Machine-learning estimates for real and hypothetical materials (not calculations).

Calculations on a film of YAg(110) (Pm-3m) on Al4C3(0001) (R-3m) with ML-r2SCAN+rVV10 with HSE06 band edges (remark: this method failed a lab check) yield an electron injection barrier of 0.6 eV. With ML-r2SCAN+rVV10 with HSE06 band edges, we obtain for a film of WN(10-10) (P-6m2) on CeO2(111) (Fm-3m) (remark: this method failed a lab check) an electron injection barrier of 0.7 eV.